Surrogate-model predictions

SnSe₂(0001) [P-3m1] covered by Zr₂InN(10-10) [P6₃/mmc]; ML-r²SCAN+rVV10 (remark: this method failed a lab check: work of separation); work of separation: 1.62 J/m²
Al(111) on TaN(110) (rock salt structure); ML-r²SCAN+rVV10 (remark: this method has passed no lab check, and failed one on pairs that react); work of separation: 3.44 J/m²
RhTe(10-10) [P6₃/mmc] covered by W₂B(001) [I4/mcm]; ML-r²SCAN+rVV10; work of separation: 3.62 J/m²
ErMg(110) [Pm-3m] covered by AuZn(111) [Pm-3m]; ML-r²SCAN+rVV10; work of separation: 2.98 J/m²
Bi₂O₂Se(112) [I4/mmm] covered by CuS(0001) [P6₃/mmc]; ML-r²SCAN+rVV10 (remark: this method failed a lab check: work of separation); work of separation: 0.81 J/m²
CuInO₂(01-12) [R-3m] covered by AuZn(110) [Pm-3m]; ML-r²SCAN+rVV10 (remark: this method failed a lab check: work of separation); work of separation: 1.2 J/m²
AuSn₄(010) [Ccce] covered by NbAu₂(10-10) [P6/mmm]; ML-r²SCAN+rVV10; work of separation: 2.75 J/m²
R-3m RbHoS2(0001) on I41/a BaMoO4(101); ML-r²SCAN+rVV10; work of separation: 0.66 J/m²
MoC(10-11) [P-6m2] covered by Co₂Si(101) [Pnma]; ML-r²SCAN+rVV10; work of separation: 4.79 J/m²
Ti₂N(110) [P4₂/mnm] covered by TaB₂(10-11) [P6/mmm]; ML-r²SCAN+rVV10; work of separation: 3.72 J/m²
RbLaO₂(0001) [R-3m] covered by ScB₂(0001) [P6/mmm]; ML-r²SCAN+rVV10 (remark: this method failed a lab check: work of separation); work of separation: 0.8 J/m²
Fm-3m Cu(111) on Fm-3m K2PtCl6(110); ML-r²SCAN+rVV10 (remark: this method failed a lab check: work of separation); work of separation: 0.55 J/m²
Rh(001) in contact with tungsten carbide-type MoC(10−11); ML-r²SCAN+rVV10 (remark: this method has passed no lab check, and failed one on pairs that react); work of separation: 5.21 J/m²
CdTe(111)B [F-43m] covered by V(100) [Im-3m]; ML-r²SCAN+rVV10 (remark: this method failed a lab check: work of separation); work of separation: 2.21 J/m²
Zr₂Se(010) [Pnnm] covered by NbC(100) [Fm-3m]; ML-r²SCAN+rVV10; work of separation: 2.38 J/m²
Co₂Al₉(001) [P2₁/c] covered by TbMg(100) [Pm-3m]; ML-r²SCAN+rVV10; work of separation: 2.93 J/m²
InSb(110) [F-43m] covered by Bi₂MgO₆(100) [P4₂/mnm]; ML-r²SCAN+rVV10; work of separation: 2.13 J/m²
ThIr₅(11-21) [P6/mmm] covered by ScB₁₂(111) [Fm-3m]; ML-r²SCAN+rVV10; work of separation: 5.07 J/m²
Sr(111) on Ga2O3(100) (β-gallia structure); ML-r²SCAN+rVV10 (remark: this method failed a lab check: a work of adhesion's change between two substrates); work of separation: 1.35 J/m²
Cs₂P₃(111) [Fmmm] covered by Sr₄As₂O(110) [I4/mmm]; ML-r²SCAN+rVV10; work of separation: 0.47 J/m²
Pm-3m ScAl3(110) on P-3m1 MgI2(0001); ML-r²SCAN+rVV10 (remark: this method failed a lab check: work of separation); work of separation: 0.28 J/m²
Mg₃Sb₂(01-11) [P-3m1] covered by Ta₂C(10-10) [P-3m1]; ML-r²SCAN+rVV10 (remark: this method failed a lab check: work of separation); work of separation: 2.43 J/m²
CaSnO₃(100) [Pnma] covered by KMgH₃(110) [Pm-3m]; ML-r²SCAN+rVV10; work of separation: 2.34 J/m²
Pt₂B(0001) [P6₃/mmc] covered by ScPt₃(111) [Pm-3m]; ML-r²SCAN+rVV10; work of separation: 4.09 J/m²